Surrogate-model predictions

ML-r2SCAN+rVV10 run on Mo-terminated Mo₃Si(110) with a Ga(010) overlayer (remark: this method has passed no lab check, and failed one on pairs that react) finished: interfacial cleavage energy = 4.3 J m-2
ML-r2SCAN+rVV10 run on trigonal Li₂ZrF₆(101̄1) covered by orthorhombic Nb₃B₄(001) (remark: this method failed a lab check: work of separation) finished: work of separation (WoS) = 0.5 J m-2